Surrogate-model predictions

formula  system  functional  remark  result
α-quartz SiO2  I on the O site next to N substituting for O  ML-HSE06  shallow levels aren't counted  energy of the +2/+1 transition above the valence band top 1.38 eV
4H-SiC  B_C-Cu_Si pair  surrogate HSE06  shallow levels aren't counted  ε(+1/0) referenced to the valence band edge 0.17 eV